Estimates from a network trained on simulations for materials that may not exist (not calculations)

Calculations on amorphous Se70Sn30 with ML-r2SCAN+rVV10 (remark: a learned potential made the glass) yield a formation energy per atom of -0.2 eV atom⁻¹.